Neither calculated nor measured, every value below is a machine-learned model's estimate of what the named method would find. Some random noise has been added.

We consider O at an interstitial site next to the N_i defect in silicon, for which the ML-estimated HSE06 pairing energy (isolated neutral defects minus neutral pair, positive if bound) is about 1.16 eV.
Based on ML-estimated HSE06, the trap binding energy (last interstitial only, all species neutral, positive if trapped) for Ge (Fd-3m) containing Mn at an interstitial site attached to a vacancy decorated with two Se on adjacent substitutional sites is estimated at about 2.63 eV.
Within the ML-estimated HSE06 approximation, the binding energy (drop in energy from two distant neutral defects to one neutral pair) for substitutional Br on the Si site with an interstitial Mn atom as its nearest neighbour in Si (Fd-3m) takes the value 1.8 eV.
For an interstitial Mn atom attached to a vacant site bordered by four B in substitutional positions in Ge, ML-estimated HSE06 gives the interstitial binding energy (relative to the existing neutral cluster and a distant neutral interstitial, positive if bound) as 3.6 eV.
In the ML-estimated HSE06 description of one Cu atom in an interstitial position and Sb occupying one Si site on neighbouring sites in silicon, the pairing energy (isolated neutral defects minus neutral pair, positive if bound) is about 0.2 eV.
For the vacancy-centred Si3V cluster in germanium after capturing an interstitial Zn atom, the ML-estimated HSE06 capture energy (drop in energy on adding one neutral interstitial to the neutral cluster) is about 4.9 eV.
The ML-estimated HSE06 result for the total binding energy of a complex of one vacancy and two Ga on adjoining lattice sites in Ge (Fd-3m) (remark: all defects neutral) is about 1.3 eV.
The ML-estimated HSE06 data give the neutral-pair binding energy for a pair of adjacent defects in SiGe, ordered as zinc blende (the real alloy is random) comprising the Si vacancy and the Re_Si substitutional defect as 0.8 eV.
The short answer is that the ML-estimated HSE06 neutral binding energy (referenced to the two isolated neutral defects, positive if pairing is favoured) for a substitutional C atom as a nearest neighbour of Ni at an interstitial site in Ge (Fd-3m) is 0.5 eV.
For a pair of adjacent defects in germanium comprising a single O atom replacing Ge and Zn on a host lattice site, the pair binding energy (neutral charge states, negative if unbound) at the ML-estimated HSE06 level of theory is 1.2 eV.
Applied to a pair of adjacent defects in Ge (Fd-3m) comprising B at an interstitial site and substitutional Cu on the Ge site (remark: all defects neutral), ML-estimated HSE06 gives the defect-defect binding energy as 2.7 eV.
Modelling one Mo atom in place of a host Ge atom with the Sr-on-Ge substitution as its nearest neighbour in germanium (remark: all defects neutral) with ML-estimated HSE06, one finds that the defect-pair binding energy is 2.2 eV.
